Ca3ZnAg2P6 (001) [I-42m] was studied in ML-DFT (r2SCAN), where its surface energy equals 0.67 J/m2. The (101) surface of Cd2ZnBeS4 [I-4] was studied in ML-r²SCAN+rVV10, where its surface energy equals 0.74 J/m2. the interface between LaPb3 and AlGaN2(000-1) was studied in ML-r²SCAN with HSE06 band edges (remark: this method failed a lab check), where its φBn equals 2.38 eV. Within ML-DFT (r2SCAN), KHI2 [P21/m] is found to have a modulus of rigidity of 3.78 GPa. Within ML-DFT (r2SCAN), the interface between IrSn2 and H-terminated diamond(100) is found to have an interfacial energy of 1.12 J/m2. Within ML-r²SCAN+rVV10 with HSE06 band edges, orthorhombic Si2N2O(110) covered by cubic Li2Te(110) is found to have a valence band offset ΔEv (positive if lower in Si2N2O) of 2.09 eV. Within ML-DFT (r2SCAN), MgV2S4 [Pnnm] is found to have an ion-clamped dielectric constant (r²SCAN) of 11.7. Zn5Ag14Hg7Ge7Te10Se23 [P-1] was studied in ML-r²SCAN+rVV10, where its bulk modulus B equals 44.5 GPa. P21/c XeF4(10-2) on R-3m RbLaO2(10-14), fit 3 was studied in ML-r²SCAN+rVV10 with HSE06 band edges, where its valence band offset ΔEv (positive if lower in RbLaO2) equals -2.21 eV. Within an ML model of the study of adsorption in HSE06+D4 (starting from r²SCAN's structures), Co5Ir2Ga (113) [Amm2] is found to have an E_ads(S) from HSE06+D4 of -2.26 eV. the TaSe2–1L-Sb2Te3 interface was studied in ML-r²SCAN+rVV10, where its unrelaxed work of separation W_sep equals 0.30 J/m2. Within ML-DFT (r2SCAN), La4Al3W2N11 [C2] is found to have an electron effective mass m* of 1.66 m₀. Within ML-r²SCAN+rVV10, CuSc2O3(TeO3) [P21/c] (remark: without LO-TO splitting) is found to have a top zone-centre optical mode of 722 cm^-1. La2CoSi2 [C2/m] was studied in ML-r²SCAN, quasi-harmonic to first order, where its direction-averaged linear expansion coefficient αL(300 K) computed with the r2SCAN functional equals 10.9 10⁻⁶/K. Sr2CoMoO6 [P-1] was studied in ML-r²SCAN+U (remark: without LO-TO splitting), where its top zone-centre optical mode equals 803 cm^-1. Within ML-DFT (r2SCAN), the (10-10) surface of SrZr2N2S2 [R-3m] is found to have an ionisation energy of 5.08 eV. Gd2W3O12 (210) [P213] (from the bulk band edges) was studied in ML-hybrid DFT (HSE06), where its ionisation energy equals 9.28 eV. Within ML-r²SCAN+rVV10, P-3m1 ZrS2(0001) on P21/c Mg3P2O8(011) (remark: this method failed a lab check) is found to have a work per unit area to separate the interface into two free surfaces of 0.23 J/m2. Li4NiP2Pd (111) [Cmmm] was studied in ML-r²SCAN+rVV10, where its workfunction equals 3.23 eV. Within ML-RPBE, Li4MgZr3N6 (103) [Pmmn] is found to have an energy of hydrogen adsorption with the revised Perdew–Burke–Ernzerhof (RPBE) functional of -0.16 eV. the AlxGa1−xSb (x = 0.5625)/In0.8125Al0.1875As0.75Sb0.25 heterojunction, strained to InP (001) was studied in ML-HSE06 + spin-orbit coupling (remark: this method failed a lab check), where its conduction band offset ΔEc (positive if lower in Al0.5625Ga0.4375Sb) equals -0.76 eV. a film of hexagonal BN(0001) on cubic Ba2MgWO6(111) was studied in ML-r²SCAN+rVV10 (remark: this method failed a lab check), where its work per unit area to separate the interface into two free surfaces equals 0.44 J/m2. Within an ML model of a dielectric-dependent hybrid + spin-orbit coupling, the BiAlxSc1−xO3 (x = 0.5)/La0.5Bi0.5In0.5Y0.5O3 heterojunction, strained to NdGaO3 (001) (remark: this method failed a lab check) is found to have a conduction band offset ΔEc (positive if lower in BiAl0.5Sc0.5O3) of 0.86 eV. Sc2PtP (011) [Amm2] was studied in ML-DFT (r2SCAN), where its workfunction equals 3.55 eV.